Estimated by a model fitted to DFT

| Compound | Space group | System | Method | Result |
|---|---|---|---|---|
| YOF | R-3m | vacancy-mediated titanium diffusion, rhombohedral, on Y's site, paired with a vacancy of Y, charge -2 | ML-predicted r2SCAN | kinetic barrier to long-range diffusion 3.14 eV |
| SiC | F-43m | Zn_C–V_C pair in the +2 charge state, 3C | ML-r2SCAN | migration barrier 5.16 eV |
| orthorhombic YF3 | - | mobile interstitial B carrying total charge -1 | ML-predicted r2SCAN | hopping barrier for long-range diffusion 0.99 eV |
| CdTe | F-43m | diffusing Hf interstitials [+4], zinc-blende | estimated r2SCAN | diffusion barrier 1.4 eV |
| GaN | - | Mo on interstitial sites carrying total charge +1, wurtzite | estimated HSE06 | long-range migration barrier 1.43 eV |
| Al2O3 | - | Au interstitial in the +3 charge state, corundum | ML-predicted r2SCAN | migration barrier 2.69 eV |
| bulk hexagonal BN | - | Sr in interstitial configuration carrying total charge +2 | surrogate r2SCAN | energy barrier for diffusion (excluding formation) 0.73 eV |
| Si3N4 | - | Zn on interstitial sites carrying total charge +2, β-phase | ML-estimated r2SCAN | migration barrier 0.03 eV |